We used a machine-learned model to estimate what the named method would give for every value below; these are not calculations or measurements. Some random noise has been added.

Within the ML-HSE06 approximation, the neutral-state binding energy for one Hf atom in an interstitial position and H substituting for O on neighbouring sites in Cu2O (Pn-3m) takes the value about 1.12 eV.
Method: ML-HSE06; property: pair binding energy; structure: one Fe atom adsorbed on the sheet and a single Cr atom replacing W side by side in monolayer WS2 (remark: all defects neutral); value: 2.1 eV.
For the Nb interstitial and the Zr_i defect on neighbouring sites in zinc-blende GaP, ML-HSE06 gives the pair binding energy (energy of the isolated neutral defects minus that of the neutral pair) as 1.8 eV.
At the ML-HSE06 level, the neutral binding energy (referenced to the two isolated neutral defects, positive if pairing is favoured) for a pair of adjacent defects in monolayer MoTe2 comprising O on the Mo sublattice and the Te vacancy is 2.4 eV.
We report the ML-HSE06 defect-defect binding energy for the 1NN complex of P substituting for Ga with a single C atom replacing O in β-Ga2O3 (remark: all defects neutral) as about 1.6 eV.
What does ML-HSE06 give for the binding energy (cost of moving the two defects far apart, all species neutral) of a single Mg atom replacing Mo next to the Zr-on-Mo substitution in bulk 2H-MoS2? 0.55 eV.
